# Values estimated by a neural network for materials that may not exist (not first-principles results)

We ran ML-r²SCAN+rVV10 with HSE06 band edges on P2/c YTaO4(11-1) on R-3m KDyS2(0001), fit 2 (remark: 4f levels left out) and found that its barrier height for holes going from the film to the substrate is -5.07 eV. When the H<sub>i</sub> defect in orthorhombic TiSn<sub>7</sub>O<sub>16</sub> (space group Immm) (at the allowed chemical potentials that minimize its formation energy) is calculated with ML-r²SCAN with HSE06 band edges (remark: further charges may be stable), the formation energy with the Fermi level at midgap is -0.38 eV. When the (151) facet of orthorhombic HfAl<sub>2</sub> (space group Cmmm) is calculated with ML-r²SCAN, the WF is 4.19 eV. When NaLiNb2Te4 (space group P-3m1) is calculated with ML-r²SCAN, the estimated band-gap energy is 0.64 eV. We ran ML-HSE on orthorhombic BaMnCrIn<sub>2</sub>F<sub>9</sub> (space group Pmmn) and found that its estimated band-gap energy is 2.85 eV. When the (0001) facet of trigonal Ba<sub>8</sub>Zr<sub>3</sub>V<sub>4</sub>Se<sub>24</sub> (space group P-3m1) is calculated with ML-r²SCAN, the VBM depth below vacuum is 4.90 eV. When the neutral V<sub>Ni</sub> defect in triclinic Ni<sub>7</sub>AuGe<sub>8</sub> (space group P-1) (Ni-rich) is calculated with ML-r²SCAN, the E<sub>f</sub> is 1.17 eV. When monoclinic RhSbF<sub>8</sub> (space group P2<sub>1</sub>/m) is calculated with ML-HSE, the ε<sub>∞</sub> is 2.42. We ran ML-HSE on triclinic Sr<sub>4</sub>Mn<sub>2</sub>Si<sub>4</sub>S<sub>7</sub>O<sub>7</sub> (space group P-1) and found that its estimated band-gap energy is 4.06 eV. When trigonal PtGaSe<sub>3</sub> (space group P-3m1) is calculated with ML-r²SCAN+rVV10, the hole effective mass m<sub>h</sub>* is 0.87 m_0. We ran ML-r²SCAN+U and HSE06 on monoclinic SrCdFe<sub>2</sub>Sn<sub>4</sub>F<sub>16</sub> (space group Cm) and found that its ε<sub>∞</sub> is 2.79. When rhombohedral Rb<sub>2</sub>MnU<sub>3</sub>O<sub>11</sub> (space group R-3c) is calculated with ML-r²SCAN+U, the hole effective mass m<sub>h</sub>* is 4.3 m_0. When Sr6CaScBiO11 (space group P-3m1) is calculated with ML-r²SCAN+rVV10, the compression modulus is 103 GPa. We ran ML-r²SCAN+rVV10 on the (001) facet of orthorhombic CrSBr (chromium sulfide bromide) (space group Pmmn) and found that its VBM depth below vacuum is 6.43 eV. We ran ML-r²SCAN with HSE06 band edges on the Li<sub>Mg</sub> defect in orthorhombic Mg<sub>3</sub>WN<sub>4</sub> (space group Pmn2<sub>1</sub>) (at the allowed chemical potentials that minimize its formation energy) (remark: further charges may be stable) and found that its formation energy with the Fermi level at midgap is 0.93 eV. We ran ML-r²SCAN+U and HSE06 on orthorhombic Sr<sub>2</sub>YMnO<sub>5</sub> (space group Pmma) and found that its static relative permittivity is 16.9.